ML estimates for known or invented materials:

ML-r2SCAN with HSE06's shift run on glassy Te54As31Se15 (remark: a learned potential made the glass; this method failed a lab check) finished: estimated Tauc gap energy E_T = 0.76 eV
ML-DFT-r2SCAN run on AlIrHf in Cmcm, No. 63 finished: estimated band gap = 0.00 eV
ML-DFT-r2SCAN run on LiTi2O2N in P63/mmc finished: formation enthalpy = -2.52 eV atom⁻¹
ML-DFT-r2SCAN run on VAg3Se4 in P-43m, No. 215 finished: ion-clamped dielectric constant = 6.01
ML-r2SCAN+rVV10 run on ZrHf8N6 in R-3, No. 148 finished: formation enthalpy = -1.62 eV atom⁻¹
ML-DFT-HSE06 run on CdMgTe2 in I-42d, Y on Te's site (remark: further charges may be stable) finished: trap level E_t − E_v (0/−1) = 1.82 eV
ML-DFT-r2SCAN run on GaFe3N in P-1, No. 2, neutral N vacancy defect, N-rich finished: formation energy E_f = 0.89 eV
ML-r2SCAN with HSE06 band edges run on Ag2BaGeS4 in P1, No. 1, Ag vacancy defect (remark: further charges may be stable) finished: trap level E_t − E_v (0/−1) = 0.05 eV